None of the values below was calculated or measured; each is a machine-learned estimate of what the named method would yield. Some random noise has been added.

At the surrogate HSE06 level, the total neutral-cluster binding energy for a vacancy whose nearest neighbours include two Sn and one Ge in Si is 2.5 eV.
System: Mg at a site normally held by Si at the interface that Si (110) forms with Nb₃Rh (remark: an idealized interface); functional: surrogate r2SCAN; best-site segregation energy (interface minus semiconductor interior): about -3.26 eV.
According to surrogate HSE06, the binding energy (positive if they attract) (between neutral defects) for a complex of a lithium substitutional on silicon and tantalum at an interstitial site (Li_Si–Ta_i) in 4H-SiC equals 8.41 eV.
Here the complex binding energy (neutral pair from neutral constituents, positive if bound) for interstitial Co neighboring interstitial Cr (Co_i–Cr_i) in wurtzite AlN is given by surrogate HSE06 as 1.42 eV.
The neutral-interstitial binding energy that surrogate HSE06 assigns to a vacancy whose nearest neighbours include two C in diamond cubic Si (Fd-3m) with a single Mn interstitial attached is about 3.5 eV.
At the surrogate r2SCAN level, the interfacial work of separation for Pb (111)/MgO (110) with a sheet density of 4.7e14 O atoms per cm² between film and substrate (remark: not checked against measurements) is 0.7 J/m2.
With exchange and correlation described by surrogate HSE06, the binding energy (positive if they attract) (between neutral defects) for the Au-Li pair (Au_Zr–Li_i) in baddeleyite (zirconia) is about 3.8 eV.
Q: What is the surrogate HSE06 complex binding energy (positive means attraction) for neutral pair from neutral constituents for a substitutional fluorine dopant complexed with a substitutional indium dopant in silicon (Si)? A: 1.8 eV.
System: F at an interstitial site at the interface of AuAl₂ on Si (100) (remark: an idealized interface); functional: surrogate r2SCAN; segregation energy: -1.9 eV.
Estimated interstitial trapping energy (energy before capture minus energy after, neutral charge states throughout) for diamond-cubic Ge containing a single Hf interstitial attached to a cluster of three Ga substituted next to a vacancy (surrogate HSE06): 2.6 eV.
For an Ag_Ti-P_O pair in rutile (TiO2), the surrogate HSE06 pairing energy (energy released on pairing) for neutral pair from neutral constituents is 5.00 eV.
The short answer is that the surrogate HSE06 stepwise interstitial binding energy for the complex formed when one N atom in an interstitial position joins the vacancy-dopant cluster P2V in α-germanium (remark: all defects neutral) is about 2.7 eV.
In surrogate r2SCAN, the dopant segregation energy (positive if the dopant prefers the semiconductor interior to every interface site) associated with an interstitial O atom placed at the Pd₂Ge-on-Si (111) interface (remark: an idealized interface) is -0.07 eV.
For the binding energy (positive if they attract) (between neutral defects) for a Zr interstitial defect neighboring a Be-for-Ge substitution (Zr<sub>i</sub>–Be<sub>Ge</sub>) in tetragonal GeO<sub>2</sub>, the surrogate HSE06 value is 8.4 eV.
Result for Mo (110) bonded to Nb₂O₅ (111) with 11.9 atoms of Si per square nanometre in between (remark: this method failed a lab check: a work of adhesion's change between two substrates), surrogate r²SCAN+rVV10 level, work of separation: 1.09 J/m2.
Note on BaF₂ (111) covered first with 6.1e14 atoms/cm² of H and then with In (101) (remark: this method failed a lab check: a work of adhesion's change between two substrates): relaxed work of separation with surrogate r²SCAN+rVV10 is 0.4 J/m2.
